| Crystal | Symmetry | Theory | Remark | Result |
|---|---|---|---|---|
| CuAuIn2 | P-3m1, No. 164 | ML-r2SCAN | - | mean sound velocity vm 1.82 km/s |
| MgZn3Sb8Si2Br16 | Pmmm, No. 47 | ML-DD-r2SCANH with spin-orbit coupling | - | Eg^dir − Eg (DD-r2SCANH) 0.005 eV |
| NbVW4 | P4/mmm, No. 123 | ML-r2SCAN | - | interband imaginary permittivity ε″ at 1.25 eV 35.7 |
| Cs6Ag3C4Se2O12 | P1 | ML-HSE06 | - | reflectivity below the band gap 0.073 |
| chalcopyrite zinc tin antimonide | - | ML-r2SCAN+rVV10 shifted to the HSE06 gap | - | refractive index at a wavelength of 589 nm 4.42 |
| MnCrTeO6 | C2/c, No. 15 | ML-r2SCAN+U | - | spacing between the uppermost valence band and the next one of like spin 0.010 eV |
| Na2ScNi9 | R-3m, No. 166 | ML-r2SCAN | - | magnetization 0.253 T |
| Sc4In2Te2S4O3 | C2/c, No. 15 | ML-HSE06 | - | estimated direct band gap 1.51 eV |
| LiY5Ni2Ge2 | I4/mcm, No. 140 | ML-r2SCAN | - | longitudinal elastic wave velocity (vl) 4.49 km/s |
| InTe (100) on a ZnSb2O6 (100) substrate | - | ML-r2SCAN+rVV10 with HSE06 band edges | this method failed a lab check | φBp 3.13 eV |
| Rb2LuRh3F12 | R-3m, No. 166 | ML-r2SCAN+SOC | - | conduction-band spin-splitting constant α 0.0000 eV Å |
| MgCr5Co6 | C2/m | ML-r2SCAN | - | root mean square (RMS) electron velocity on the Fermi surface 1.72 ×10⁵ m/s |